Compound	Space group	Theory	Remark	Result
melt-quenched amorphous (Al2O3)0.492(SiO2)0.361(Li2O)0.148	-	ML-DFT (r2SCAN)	a learned potential made the glass	static dielectric constant 7.16
rhombohedral NdCa4O5	R-3m, rhombohedral	ML-DFT (r2SCAN)	4f levels left out	estimated band gap 0.00 eV